Values estimated by a neural network (not calculations)

amorphous Ge25As2S73 | ML-r²SCAN with HSE06's shift (remark: a learned potential made the glass; this method failed a lab check) | predicted Tauc gap: 2.4 eV
amorphous Ga30Y10O60 | ML-r²SCAN with HSE06's shift (remark: a learned potential made the glass; this method failed a lab check) | predicted Tauc gap: 3.9 eV
amorphous Zr35Hf26Y25Ti14 oxide | ML-r²SCAN with HSE06's shift (remark: a learned potential made the glass; this method failed a lab check) | predicted Tauc gap: 4.5 eV
amorphous TaGeSbSe (atomic ratio Ta:Ge:Sb:Se = 28:33:6:33) | ML-r²SCAN with HSE06's shift (remark: a learned potential made the glass; this method failed a lab check) | predicted Tauc gap: 1.6 eV
amorphous Ti22Te35Se43 | ML-r²SCAN with HSE06's shift (remark: a learned potential made the glass; this method failed a lab check) | predicted Tauc gap: 1.1 eV
amorphous Ag51Al29B20 oxide | ML-r²SCAN with HSE06's shift (remark: a learned potential made the glass; this method failed a lab check) | predicted Tauc gap: 3.0 eV
amorphous Bi21.2Al18.8O60 | ML-r²SCAN with HSE06's shift (remark: a learned potential made the glass; this method failed a lab check) | predicted Tauc gap: 3.5 eV
amorphous Zr33.9La3O44.8N18.3 | ML-r²SCAN with HSE06's shift (remark: a learned potential made the glass; this method failed a lab check) | predicted Tauc gap: 3.4 eV
amorphous Si30.9Mg6.6B1.6O41.4N19.5 | ML-r²SCAN with HSE06's shift (remark: a learned potential made the glass; this method failed a lab check) | predicted Tauc gap: 5.5 eV
amorphous AlSeS (atomic ratio Al:Se:S = 14:4:82) | ML-r²SCAN with HSE06's shift (remark: a learned potential made the glass; this method failed a lab check) | predicted Tauc gap: 2.1 eV
amorphous Fe85Na15 oxide | ML-r²SCAN with HSE06's shift (remark: a learned potential made the glass; this method failed a lab check) | predicted Tauc gap: 3.8 eV
amorphous Si21.6La15.4Al4.6O29.2N29.2 | ML-r²SCAN with HSE06's shift (remark: a learned potential made the glass; this method failed a lab check) | predicted Tauc gap: 4.1 eV